Predictions of a model fitted to DFT for known or invented materials (not simulated directly).

ordered MnGe0.5Si0.5N2 in P2_1, at 300 K | ML-r²SCAN | isotopically pure lattice thermal conductivity 34 W/m·K
Tl4Y3ScS8 (thallium yttrium scandium sulfide) in R-3m | ML-r²SCAN+rVV10 | r2SCAN-BTE orientationally averaged lattice thermal conductivity at 300 K in the isotopically pure limit 1.33 W/m·K
Rb2MgS2 (rubidium magnesium sulfide) in Ibam, at 300 K | ML-r²SCAN | isotopically pure lattice thermal conductivity 1.31 W/m·K
Si7MoSe16 in P-6m2 | ML-r²SCAN+rVV10 | r2SCAN-BTE orientationally averaged lattice thermal conductivity at 300 K in the isotopically pure limit 4.8 W/m·K
WTmCl4 in R-3, temperature: 300 | ML-r²SCAN+rVV10 | r2SCAN-BTE orientationally averaged lattice thermal conductivity at 300 K in the isotopically pure limit 2.01 W/m·K
SmCuS2 (samarium copper sulfide) in P2_1/c, temperature: 300 | ML-r²SCAN+rVV10 | r2SCAN-BTE orientationally averaged lattice thermal conductivity at 300 K in the isotopically pure limit 1.80 W/m·K
Y3ErInPS10 in Pbca | ML-r²SCAN+rVV10 | r2SCAN-BTE orientationally averaged lattice thermal conductivity at 300 K in the isotopically pure limit 1.08 W/m·K
Sr4Be4Ge19 (strontium beryllium germanide) in I-43m | ML-r²SCAN | r2SCAN-BTE orientationally averaged lattice thermal conductivity at 300 K in the isotopically pure limit 3.04 W/m·K
Cs2K2ZnAs2 in P-3m1, at 300 K | ML-r²SCAN+rVV10 | isotopically pure lattice thermal conductivity 0.83 W/m·K
Nb2TlIn3Sn2O14 in P-1, at 300 K | ML-r²SCAN | isotopically pure lattice thermal conductivity 2.01 W/m·K
Cu2B2SbS3 in C2 | ML-r²SCAN | r2SCAN-BTE orientationally averaged lattice thermal conductivity at 300 K in the isotopically pure limit 6.0 W/m·K
Sc2NiTiO6 in P21/c, at 300 K | ML-r²SCAN+U | isotopically pure lattice thermal conductivity 4.5 W/m·K
ReSi17N24 in Pm, at 300 K | ML-r²SCAN | isotopically pure lattice thermal conductivity 55 W/m·K
SnSeO4 in Pnma, at 300 K | ML-r²SCAN+U | isotopically pure lattice thermal conductivity 1.13 W/m·K
SrHgGa4O8 in Imm2 | ML-r²SCAN | r2SCAN-BTE orientationally averaged lattice thermal conductivity at 300 K in the isotopically pure limit 1.13 W/m·K
KScS2 (potassium scandium sulfide) in P6_3/mmc | ML-r²SCAN | r2SCAN-BTE orientationally averaged lattice thermal conductivity at 300 K in the isotopically pure limit 5.4 W/m·K
ordered Te0.5S1.5W in P-1, at 300 K | ML-r²SCAN+rVV10 | isotopically pure lattice thermal conductivity 40 W/m·K
Nd3Si6N11 in P4bm, at 300 K | ML-r²SCAN | isotopically pure lattice thermal conductivity 8.7 W/m·K
RbCuAsO4 in P2_12_12_1, at 300 K | ML-r²SCAN | isotopically pure lattice thermal conductivity 1.15 W/m·K
Sr2CdAs2 (strontium cadmium arsenide) in Cmc2_1, at 300 K | ML-r²SCAN | isotopically pure lattice thermal conductivity 1.76 W/m·K
ordered NaInTe1.5S0.5 in C2, at 300 K | ML-r²SCAN+rVV10 | isotopically pure lattice thermal conductivity 0.81 W/m·K
Na3Mg3Mn3Rh3F26 in P2_1/c, at 300 K | ML-r²SCAN+U | isotopically pure lattice thermal conductivity 1.76 W/m·K
LuAl3S6 in R3, temperature: 300 | ML-r²SCAN+rVV10 | r2SCAN-BTE orientationally averaged lattice thermal conductivity at 300 K in the isotopically pure limit 4.3 W/m·K
sodium chromium oxide (NaCrO2) in R-3m, at 300 K | ML-r²SCAN+U | isotopically pure lattice thermal conductivity 26.6 W/m·K
Rb2HgMoO5 (rubidium mercury molybdenum oxide) in I4/mmm, at 300 K | ML-r²SCAN+rVV10 | isotopically pure lattice thermal conductivity 1.07 W/m·K
ordered La3Te2.625S0.375As in R3c | ML-r²SCAN+rVV10 | r2SCAN-BTE orientationally averaged lattice thermal conductivity at 300 K in the isotopically pure limit 1.34 W/m·K
GaAlTe3 (gallium aluminum telluride) in Cmc2_1 | ML-r²SCAN+rVV10 | r2SCAN-BTE orientationally averaged lattice thermal conductivity at 300 K in the isotopically pure limit 4.0 W/m·K
Zn8Al15CrO32 (zinc aluminum chromium oxide) in R-3m, at 300 K | ML-r²SCAN | isotopically pure lattice thermal conductivity 25.2 W/m·K
AgHg2PdF9 in P31m, at 300 K | ML-r²SCAN | isotopically pure lattice thermal conductivity 0.85 W/m·K
Mg5SnO4(GaO3)2 in P2/m, temperature: 300 | ML-r²SCAN | r2SCAN-BTE orientationally averaged lattice thermal conductivity at 300 K in the isotopically pure limit 14.2 W/m·K
Na2HfGe2O7 in P-1, at 300 K | ML-r²SCAN | isotopically pure lattice thermal conductivity 1.75 W/m·K
disodium metasilicate (Na2SiO3) in Cmc2_1, at 300 K | ML-r²SCAN | isotopically pure lattice thermal conductivity 5.6 W/m·K